formula, method, shortest nearest-neighbour distance across the interface [Å]
Pnma MoGe2 (101) deposited on Pnnm Zr2Se (100), ML-r2SCAN+rVV10, 2.56
R-3c GaF3 (01-12) deposited on Pm-3m LuPd (111), ML-r2SCAN+rVV10, 2.08
I41md TaP (103) deposited on P63/mmc GaSe (0001), ML-r2SCAN+rVV10, 3.19
P63/mmc LaSeF (0001) deposited on Pbcn CaNb2O6 (100), ML-r2SCAN+rVV10, 2.26